crystal & space group & case & method & remark & result \\
\hline
Zn2TaN3 & C2/m & - & ML-DFT-r2SCAN & - & electronic contribution to the dielectric constant from r2SCAN 8.6 \\
Pt$_{6}$AuB$_{3}$ & P1 & - & ML-DFT-r2SCAN & - & K$_{0}$ 206 GPa \\
YRh$_{3}$ & Pm-3m & (2 1 1) slab & ML-DFT-r2SCAN & - & r²SCAN adsorption energy of NH$_{3}$ -1.09 eV \\
β-Al$_{0.75}$In$_{0.25}$GaO$_{3}$/β-(Al$_{0.75}$Ga$_{0.25}$)$_{2}$O$_{3}$ interface, coherently strained to (−201)-oriented β-Al$_{0.25}$Ga$_{1.75}$O$_{3}$ & - & - & an ML model of a dielectric-dependent hybrid with spin–orbit coupling & this method failed a lab check & conduction band step from the first layer to the second layer 0.70 eV \\
MgSb$_{2}$O$_{4}$ & P4$_{2}$/mbc & substitutional aluminum on the magnesium site & ML-DFT-HSE06 & further charges may be stable & (+1/0) level relative to the valence band maximum 3.32 eV \\
BaSr2O3 & P-3m1 & Pm on Sr's site & ML-DFT-HSE06 & further charges may be stable; 4f levels left out & (+1/0) level relative to the valence band maximum 4.16 eV \\
tetragonal NaCa2MnH6 & I4mm, tetragonal & - & ML-DFT-r2SCAN & - & electron band mass 1.44 m_0 \\
MgRh$_{2}$Zn & P4/mmm & - & ML-DFT-r2SCAN & - & shear modulus 74 GPa \\
trigonal HfTe$_{2}$(0001)/orthorhombic Ag$_{2}$GeO$_{3}$(011) & - & - & ML-r2SCAN+rVV10 with HSE06 band edges & this method failed a lab check & Schottky barrier to the conduction band 0.50 eV \\
Ni(111) on Mo2B(101) (CuAl2 structure) & - & - & ML-r2SCAN+rVV10 & this method failed a lab check & work of separation 4.70 J m-2 \\
Mg$_{11}$SnAs$_{8}$ & P-3m1 & arsenic monovacancy & ML-r2SCAN+rVV10 with HSE06 band edges & further charges may be stable & (+1/0) level relative to the valence band maximum 0.98 eV \\
PdSe2O5 & C2/c & Nd on Pd's site & ML-r2SCAN+rVV10 with HSE06 band edges & further charges may be stable; 4f levels left out & (+1/0) level relative to the valence band maximum 1.90 eV \\